Surrogate-model predictions

{"compound": "β-Si3N4", "space_group": "P63/m", "system": "C on N's site next to Nb on Si's site", "method": "ML-HSE", "binding energy of the complex (C_N′ + Nb_Si× → (C_N–Nb_Si)′, > 0 is attractive) [eV]": 0.13}
{"compound": "monoclinic HfO2", "space_group": "P21/c", "system": "vacancy of Hf next to interstitial N", "method": "ML-HSE", "binding energy of the complex (Va_Hf′′′′ + N_i• → (Va_Hf–N_i)′′′, > 0 is attractive) [eV]": 3.41}
{"compound": "corundum (Al2O3)", "system": "As_Al-Cl_O associate", "method": "surrogate HSE", "binding energy of the complex (As_Al′′′ + Cl_O• → (As_Al–Cl_O)′′, > 0 is attractive) [eV]": 2.53}
{"compound": "4H-SiC", "system": "F_C-C_i associate", "method": "ML-predicted HSE", "binding energy of the complex (neutral pair from neutral constituents, > 0 is attractive) [eV]": 4.99}
{"compound": "HfZrO4 (hafnium zirconium oxide)", "space_group": "Pc", "system": "Mg_Hf-P_Hf associate, an ordered alloy", "method": "ML-estimated HSE", "binding energy of the complex (Mg_Hf× + P_Hf• → (Mg_Hf–P_Hf)•, > 0 is attractive) [eV]": 1.12}
{"compound": "diamond-cubic Ge", "space_group": "Fd-3m", "system": "C_Ge-Be_i associate", "method": "ML-predicted HSE", "binding energy of the complex (C_Ge× + Be_i× → (C_Ge–Be_i)×, > 0 is attractive) [eV]": 0.95}
{"compound": "2H-WSe2", "space_group": "P63/mmc", "system": "Si on W's site next to interstitial F", "method": "ML-HSE", "binding energy of the complex (Si_W× + F_i′ → (Si_W–F_i)′, > 0 is attractive) [eV]": 0.34}
{"compound": "β-Ga2O3", "space_group": "C2/m", "system": "Hf on Ga's site next to interstitial vanadium (V, which isn't a vacancy)", "method": "surrogate HSE", "binding energy of the complex (Hf_Ga• + vanadium_i• → (Hf_Ga–vanadium_i)••, > 0 is attractive) [eV]": -0.36}
{"compound": "wurtzite GaN", "space_group": "P6_3mc", "system": "Al_Ga-Sr_Ga associate", "method": "ML-HSE", "binding energy of the complex (neutral pair from neutral constituents, > 0 is attractive) [eV]": 0.13}
{"compound": "Si2N2O", "space_group": "Cmc21", "system": "K on Si's site next to Mg on Si's site", "method": "ML-HSE", "binding energy of the complex (Fermi energy at mid-gap, > 0 is attractive) [eV]": -0.95}
{"compound": "C-type Y2O3", "system": "In_Y-Lu_Y associate", "method": "ML-estimated HSE", "binding energy of the complex (Fermi energy at the conduction band edge, > 0 is attractive) [eV]": -0.02}
{"compound": "low quartz (SiO2)", "system": "Li_Si-N_O associate", "method": "estimated HSE", "binding energy of the complex (Li_Si′′′ + N_O′ → (Li_Si–N_O)′′′′, > 0 is attractive) [eV]": -2.56}